Surrogate-model predictions

Within ML-r2SCAN, mobile interstitial Pd in charge state +2 in SiGe in F-43m (ordered zinc-blende) is found to have a long-range migration barrier of 0.64 eV.
Interstitial Ta in the +5 charge state in θ-Al2O3 was studied in surrogate r2SCAN, where its energy barrier for diffusion (excluding formation) equals 2.37 eV.
Within ML-r2SCAN, Ca hopping via vacancies in Ge in Fd-3m (diamond-cubic, on Ge's site, paired with a vacancy of Ge, charge -4) is found to have a migration barrier of 1.85 eV.
Ca migration by the vacancy mechanism in Cu in Fm-3m (fcc, on Cu's site, paired with a vacancy of Cu) was studied in ML-estimated r2SCAN, where its migration enthalpy equals 0.97 eV.
Interstitial Hf in the +2 charge state in AlN (wurtzite) was studied in ML-predicted r2SCAN, where its long-range migration barrier equals 2.01 eV.
Within ML-r2SCAN, C_int(+4) in Y3Al5O12 (garnet) is found to have a diffusion barrier of 1.4 eV.
Within ML-estimated r2SCAN, the P interstitial with charge +1 in WS2 (bulk 2H) is found to have a long-range migration barrier of 1 eV.
Within ML-r2SCAN, B migration by the interstitial mechanism in WSe2 in P63/mmc (bulk 2H, charge -1) is found to have a migration energy of 1.28 eV.